Estimated by a model fitted to DFT

{"formula": "zincblende InP", "sg": "F-43m, cubic", "case": "O-Mo pair (O_P–Mo_In)", "xc": "ML-estimated HSE06 hybrid DFT", "binding energy (positive if they attract) (Mo_In(0) + O_P(+1) → Mo_In–O_P(+1)) [eV]": 0.72}